non-crystalline Ta–Zn–Si–Ga–O (21.9 at.% Ta, 5.1 at.% Zn, 2.9 at.% Si, 1.9 at.% Ga and 68.3 at.% O) was studied in ML-r2SCAN+rVV10 (remark: a learned potential made the glass), where its ΔE_form equals -2.8 eV per atom.
the Sr₂CaBN₃(110) surface (P4/mmm) was studied in ML-r2SCAN, where its surface energy equals 0.6 J m⁻².
Within ML-r2SCAN, the RbSrRh₆N₄(101) surface (I4/mmm) is found to have a WF of 3.0 eV.
Ca₂In₃Ni₁₁B₂Rh₂ (Pnma) was studied in ML-r2SCAN, where its compression modulus equals 148 GPa.
Within ML-r2SCAN with HSE06 band edges, N on the Ge site in Ca₃GeO (Imma) (remark: further charges may be stable) is found to have an E(0/+) - E_VBM of 0.4 eV.
Within ML-r2SCAN, LaBe2Si (R-3m) is found to have an intrinsic resistivity at 300 K of 27 μΩ cm.
Sn(100) on LiCl(001) (rock salt structure) was studied in ML-r2SCAN+rVV10 with HSE06 band edges, where its E_c − E_F at the interface equals 4.0 eV.
Within ML-r2SCAN, KSr4TlRu2S6O6 (Cm) is found to have a compression modulus of 48 GPa.
Within ML-r2SCAN, LaZrAu4Cu2 (P-6m2) is found to have a compression modulus of 116 GPa.
Within ML-r2SCAN+rVV10 with HSE06 band edges, MgCu2-type YPt₂(110) deposited on cubic GaN(110) (remark: this method failed a lab check) is found to have an E_c − E_F at the interface of 1.0 eV.
a PdGe/AlN(0001̄) stack was studied in ML-r2SCAN, where its specific interfacial energy equals 2.0 J m⁻².
In₄Mo₂O₉ (P3̄c1) was studied in ML-r2SCAN, where its compression modulus equals 184 GPa.